{"compound": "Ti₂O₂(PO₄)", "space_group": "C2/m", "method": "ML-r²SCAN+U", "enthalpy of formation [eV per atom]": -2.99}
{"compound": "Sc6NiPb3", "space_group": "I4/mmm", "method": "ML-DFT (r2SCAN)", "enthalpy of formation [eV per atom]": -0.49}
{"compound": "Ca₄SSe₃", "space_group": "Pmn2₁", "method": "ML-HSEsol", "enthalpy of formation [eV per atom]": -2.15}
{"compound": "Sc₄SnTe₈", "space_group": "R3m", "method": "ML-HSEsol", "enthalpy of formation [eV per atom]": -1.10}